{"formula": "Rb2Sc2CeS6", "sg": "C2/m, #12", "xc": "ML-r²SCAN+rVV10 shifted to the HSE06 gap", "estimated energy difference ΔE (absorption onset minus band gap) [eV]": 0.32}
{"formula": "CsKFe2Br8", "sg": "P-1", "xc": "ML-r²SCAN+U+rVV10 shifted to the HSE06 gap", "estimated energy difference ΔE (absorption onset minus band gap) [eV]": 0.05}
{"formula": "MgZr2CdBi4O12", "sg": "P-1, #2", "xc": "ML-r²SCAN shifted to the HSE06 gap", "estimated energy difference ΔE (absorption onset minus band gap) [eV]": 0.22}
{"formula": "H24W6C14O7", "sg": "P21/c, #14", "xc": "ML-r²SCAN+rVV10 shifted to the HSE06 gap", "estimated energy difference ΔE (absorption onset minus band gap) [eV]": 0.07}
{"formula": "Ra3Ag4Ge6F40", "sg": "P-1, #2", "xc": "ML-r²SCAN shifted to the HSE06 gap", "estimated energy difference ΔE (absorption onset minus band gap) [eV]": 0.04}
{"formula": "K5Na5Sb5Br12Cl18", "sg": "C2", "xc": "ML-r²SCAN+rVV10 shifted to the HSE06 gap", "estimated energy difference ΔE (absorption onset minus band gap) [eV]": 0.15}
{"formula": "C12H12IN3O", "sg": "P-1", "xc": "ML-r²SCAN+rVV10 shifted to the HSE06 gap", "estimated energy difference ΔE (absorption onset minus band gap) [eV]": 0.06}
{"formula": "Ga5P3Te2S", "sg": "Pmm2, #25", "xc": "ML-r²SCAN shifted to the HSE06 gap", "estimated energy difference ΔE (absorption onset minus band gap) [eV]": 0.53}